A fitted model's guesses for materials that may not exist (not simulated directly):

ML-r2SCAN+rVV10 run on YSc4Bi2PdRh (space group Cmcm) finished: DOS at the Fermi level = 0.490 per eV per atom
ML-r2SCAN run on Hf2PdAl (space group I4122) finished: DOS at the Fermi level = 0.74 per eV per atom
ML-r2SCAN run on La2In4GaSi (space group P-3m1) finished: DOS at the Fermi level = 0.409 per eV per atom
ML-r2SCAN run on Ni5Ge (space group P6/mmm) finished: DOS at the Fermi level = 1.00 per eV per atom
ML-r2SCAN run on CaPdInP (space group I-42m) finished: DOS at the Fermi level = 0.275 per eV per atom
ML-r2SCAN run on MgGeB2Rh4 (space group P4/mmm) finished: DOS at the Fermi level = 0.233 per eV per atom
ML-r2SCAN+U run on SrCr4F12 (space group Im-3m) finished: DOS at the Fermi level = 0.149 per eV per atom
ML-r2SCAN run on TaNiNPt (space group I-4m2) finished: DOS at the Fermi level = 0.315 per eV per atom
ML-r2SCAN run on CrPt14Ga (space group Cmmm) finished: DOS at the Fermi level = 1.17 per eV per atom
ML-r2SCAN run on MgRhNiSn (space group I-4m2) finished: DOS at the Fermi level = 0.380 per eV per atom
ML-r2SCAN run on Pd2Co7GaSb2 (space group Cmmm) finished: DOS at the Fermi level = 0.523 per eV per atom
ML-r2SCAN+rVV10 run on TaSeS (space group Pnnm) finished: DOS at the Fermi level = 0.425 per eV per atom
ML-r2SCAN run on La2Y2Al3Sn3Ru2 (space group P63/mmc) finished: DOS at the Fermi level = 0.420 per eV per atom
ML-r2SCAN run on EuCoGe (space group Pmm2) finished: DOS at the Fermi level = 0.94 per eV per atom
ML-r2SCAN run on La6Fe7Ge13W3 (space group P3m1) finished: DOS at the Fermi level = 0.412 per eV per atom
ML-r2SCAN run on TiNb14InCu3 (space group Fm-3m) finished: DOS at the Fermi level = 1.13 per eV per atom
ML-r2SCAN run on Ca2MnGa3 (space group R-3m) finished: DOS at the Fermi level = 0.405 per eV per atom
ML-r2SCAN run on SiY2Cu3 (space group P4/mmm) finished: DOS at the Fermi level = 0.462 per eV per atom
ML-r2SCAN run on V14IrPd (space group Fmm2) finished: DOS at the Fermi level = 0.99 per eV per atom
ML-r2SCAN run on La8Ga3Ag2Pd3 (space group R-3m) finished: DOS at the Fermi level = 0.76 per eV per atom
ML-r2SCAN run on Y3Ni6Si2 (space group Im-3m) finished: DOS at the Fermi level = 0.338 per eV per atom
ML-r2SCAN run on Ti5NbGa3 (space group P63/mcm) finished: DOS at the Fermi level = 0.675 per eV per atom
ML-r2SCAN run on Sc8RuRh2 (space group C2/m) finished: DOS at the Fermi level = 1.02 per eV per atom
ML-r2SCAN run on Rh4ZrGa (space group C2/m) finished: DOS at the Fermi level = 0.622 per eV per atom